Properties predicted by machine learning for materials that may not exist (not simulated directly)

crystal & symmetry & functional & hole effective mass m$_{h}$* [m₀] \\
\hline
In2LaPuS4 & P-1 & ML-r²SCAN+rVV10 & 1.37 \\
rhombohedral BiYSe$_{3}$ & R3m & ML-r²SCAN+rVV10 & 0.69 \\
C12H12Sm2O2 & P21 & ML-r²SCAN+rVV10 & 4.2 \\
orthorhombic SnGa$_{2}$MnBaTe$_{3}$Se$_{4}$ & Fdd2 & ML-r²SCAN+rVV10 & 2.42 \\
CaAl2Te4 & P-1 & ML-r²SCAN+rVV10 & 0.68 \\
TcFCl6 & P-1 & ML-r²SCAN+rVV10 & 4.7 \\
monoclinic SnScAuTe$_{3}$ & P2$_{1}$/m & ML-r²SCAN+rVV10 & 0.37 \\
trigonal Ba$_{7}$GeTa$_{16}$O$_{48}$ & P31m & ML-r2SCAN meta-GGA & 12.9 \\
monoclinic Y$_{3}$Li$_{3}$Se$_{2}$S$_{4}$O$_{24}$ & P2$_{1}$/c & ML-r2SCAN meta-GGA & 15.9 \\
Mn3Sb(PO4)4 & Pm & ML-r²SCAN+U & 3.04 \\
orthorhombic InK$_{2}$Cl$_{3}$ & Pmmn & ML-r²SCAN+rVV10 & 1.63 \\
monoclinic ZnCa$_{2}$Sb$_{2}$ & P2$_{1}$/c & ML-r²SCAN+rVV10 & 0.34 \\